Machine-learning estimates for real and hypothetical materials:

Cd1 Ga2 O8 P2 [No. 2], $\mathrm{Cd_{i}}$ center; ML-DFT-HSE06 (remark: further charges may be stable); transition level above valence band (+1/0): 3.40 eV
As2O(SO4)2 [P41212], (001) surface, from the bulk band edges; ML-DFT-r2SCAN; ionization potential: 7.91 eV
H4 Mn1 O4 P2 [No. 5]; ML-DFT-HSE06; electronic permittivity: 2.59
S6 Se2 Si1 [No. 14], (010)-oriented surface, from the bulk band edges; ML-DFT-HSE06; ionization potential: 6.82 eV